1. S-Ga-As glass (8 at.% Ga and 3 at.% As, balance S): ML-r2SCAN+D3 (remark: a learned potential made the glass) predicted Eg (without band tails) 2.0 eV
2. silicon yttrium tantalum oxide glass (Si₀.₆₇Y₀.₂₂Ta₀.₁₁O₁.₉₄₅): ML-hybrid DFT (HSE06) (remark: a learned potential made the glass) predicted band gap including tail states 5.4 eV
3. amorphous Al60Si40 oxynitride with 27% N: ML-DFT (r2SCAN) (remark: a learned potential made the glass) predicted band gap including tail states 3.5 eV
4. amorphous Ge33S19Se48: ML-r2SCAN+D3 (remark: a learned potential made the glass) predicted Eg (without band tails) 1.8 eV